A fitted model's guesses (not first-principles results)

When the neutral barium vacancy in tetragonal BaAu$_2$SiS$_4$ (space group P422) (in the barium-rich limit) is calculated with ML-r²SCAN+rVV10, the energy of formation is 6.83 eV. We ran ML-DFT-r2SCAN on a neutral Pd vacancy in BaPdGe3 (space group I4mm) (Pd-rich) and found that its energy of formation is 2.16 eV. We ran ML-DFT-r2SCAN on a neutral N vacancy in TiNbSnN (space group P-6m2) (N-rich) and found that its energy of formation is 3.20 eV. When the neutral selenium vacancy in monoclinic MgAl$_2$CdSe$_5$ (space group C2/m) (in the selenium-rich limit) is calculated with ML-r²SCAN+rVV10, the energy of formation is 2.44 eV.